# Output of a DFT surrogate (not first-principles results)

We ran ML-r²SCAN on GaTi3N2 in P-3m1 and found that its resistivity times mean free path is 18.2 ×10⁻¹⁶ Ω m².
When Sr3Ta2Bi4 in C2/m is calculated with ML-r2SCAN+rVV10, the resistivity times mean free path is 54.9 ×10⁻¹⁶ Ω m².
When Ba2Pd2Ni in Immm is calculated with ML-r²SCAN, the resistivity times mean free path is 37.4 ×10⁻¹⁶ Ω m².
We ran ML-r²SCAN on Hf6Mn2PdRh3 in P4/mmm and found that its resistivity times mean free path is 14.5 ×10⁻¹⁶ Ω m².
When ZrSc6Al9Pt8 in Pmma is calculated with ML-r²SCAN, the resistivity times mean free path is 24.4 ×10⁻¹⁶ Ω m².
When Ba2Ti4Ga5CoNi4C2 in I4mm is calculated with ML-r²SCAN, the resistivity times mean free path is 30.3 ×10⁻¹⁶ Ω m².
We ran ML-r²SCAN on Ti2CuRh5 in Pbam and found that its resistivity times mean free path is 10.8 ×10⁻¹⁶ Ω m².
We ran ML-r²SCAN on Ca4YIn5 in P4/mmm and found that its resistivity times mean free path is 16.1 ×10⁻¹⁶ Ω m².
We ran ML-r2SCAN+rVV10 on Cu2Te in Cmcm and found that its resistivity times mean free path is 19.2 ×10⁻¹⁶ Ω m².
When Hf4CaSbC2 in P3m1 is calculated with ML-r²SCAN, the resistivity times mean free path is 18.6 ×10⁻¹⁶ Ω m².
We ran ML-r2SCAN+rVV10 on Ca2Sc3Sb4 in P21/c and found that its resistivity times mean free path is 73 ×10⁻¹⁶ Ω m².
When Ca4ZrScP2N2 in Cmmm is calculated with ML-r2SCAN+rVV10, the resistivity times mean free path is 38.3 ×10⁻¹⁶ Ω m².
We ran ML-r²SCAN on YIr8 in I4/mmm and found that its resistivity times mean free path is 8.7 ×10⁻¹⁶ Ω m².
When Sr2ScSeO6 in R-3 is calculated with ML-r²SCAN, the resistivity times mean free path is 28.9 ×10⁻¹⁶ Ω m².
We ran ML-r²SCAN on YSc2Pt4Bi in R-3m and found that its resistivity times mean free path is 22.1 ×10⁻¹⁶ Ω m².
When Y6NbGa7Ir4 in P-43m is calculated with ML-r²SCAN, the resistivity times mean free path is 24.6 ×10⁻¹⁶ Ω m².
When Zr2Ti2Tc2PtRh in Fm-3m is calculated with ML-r²SCAN, the resistivity times mean free path is 15.0 ×10⁻¹⁶ Ω m².
When Cr3Si-type V3Ni is calculated with ML-r²SCAN, the resistivity times mean free path is 13.7 ×10⁻¹⁶ Ω m².
We ran ML-r²SCAN on In3Co4P4 in I-43m and found that its resistivity times mean free path is 36.7 ×10⁻¹⁶ Ω m².
When Y6TiAs2 in Immm is calculated with ML-r²SCAN, the resistivity times mean free path is 55.7 ×10⁻¹⁶ Ω m².
We ran ML-r²SCAN on TiSnAl in Cmcm and found that its resistivity times mean free path is 17.4 ×10⁻¹⁶ Ω m².
We ran ML-r²SCAN on Ru5GaNi4 in P4/mmm and found that its resistivity times mean free path is 8.1 ×10⁻¹⁶ Ω m².
When Mn3Se4 in P-1 is calculated with ML-r²SCAN, the resistivity times mean free path is 124 ×10⁻¹⁶ Ω m².
When V2CoRh in R-3m is calculated with ML-r²SCAN, the resistivity times mean free path is 14.9 ×10⁻¹⁶ Ω m².